Neural-network predictions for known or invented materials:

Compound	Symmetry	Functional	Remark	Result
Li6H5F	C2/m	ML-r2SCAN	-	formation energy -0.87 eV per atom
amorphous In28Ge39Te33 (at.%)	-	ML-r2SCAN+rVV10	a learned potential made the glass	ρ 5.84 g/cm3
Cl3 H1 Hf1	#46	ML-r2SCAN+rVV10	-	formation energy -1.75 eV per atom
cubic AlSb(110)/tetragonal CdGeAs2(101) heterointerface	-	ML-r2SCAN+rVV10 with HSE06 band edges	-	valence-band edge of the film above that of the substrate -0.09 eV